| crystal | symmetry | theory | transverse speed of sound [km s⁻¹] |
|---|---|---|---|
| Sc6P | P-31c | ML-r²SCAN | 3.37 |